We used a machine-learned model to estimate what the named method would give for every value below; these are not calculations or measurements. Some random noise has been added.

In this work, the relaxed adhesion energy (work per area to split the interface, minimized over which surface keeps the impurity) for copper(001) in contact with yttrium oxyfluoride (0001) across an interface containing a sheet density of 2.7e14 B atoms per cm² (remark: not checked against measurements) at the ML-estimated r²SCAN level is 0.3 J/m^2.
With exchange and correlation described by ML-estimated r²SCAN, the interfacial segregation energy for a single S atom replacing Si at the boundary between SiGe(100) and a film of a-Al0.6Hf0.4O1.7 (remark: an idealized interface; a learned potential made the glass) is -1.83 eV.
ML-estimated HSE06 puts the incremental binding energy (separate cluster and interstitial minus the combined complex, all neutral) for the complex formed when a single S interstitial joins the B3V cluster in diamond cubic Si (Fd-3m, No. 227) at 5.4 eV.
For nickel monosilicide on germanium(100) with interstitial vanadium at the interface (remark: an idealized interface), the segregation energy per dopant atom at the ML-estimated r²SCAN level of theory is -2.6 eV.
